{"compound": "Cu3Si3Ni5B4", "space_group": "P-1", "method": "ML-r2SCAN meta-GGA", "C66 [GPa]": 90.6}
{"compound": "SrAu2Sn", "space_group": "Fm-3m", "method": "ML-r2SCAN meta-GGA", "reflectance (λ = 550 nm) [%]": 76.6}
{"compound": "Ti3PdO", "space_group": "Cmcm", "method": "ML-r2SCAN meta-GGA", "ρλ product along the best axis [×10⁻¹⁶ Ω m²]": 11.4}
{"compound": "ZrAl2V7Au2", "space_group": "Cmc21", "method": "ML-r2SCAN meta-GGA", "electronic density of states N(EF) with SO coupling [per eV per atom]": 0.73}